Estimates, from a fitted model

# ML-estimated lattice constant c [Å]; ML-estimated incompressibility [GPa]; ML-estimated melting point [K]; ML-estimated Debye temperature θ_D [K]
Na0.02K0.98Nb4O5F [P4/mmm]: 10.38, 150, 1900, 470
H4WCl2O3 [P3221]: 8.01, 19, 480, 240
YbFGe [No. 186]: 8.31, 74, 1400, 260
Ba$_{3}$V$_{6}$N$_{8}$O$_{6}$ [No. 147]: 5.98, 73, 1500, 380
ZrFeI$_{6}$ [No. 163]: 12.88, 11, 810, 120
Dy$_{3}$InNiS$_{7}$ [No. 173]: 6.52, 69, 1600, 280
GdCoSi$_{3}$ [No. 107]: 10.24, 120, 1600, 430
CaZnH$_{2}$O$_{4}$ [No. 166]: 9.91, 58, 1000, 410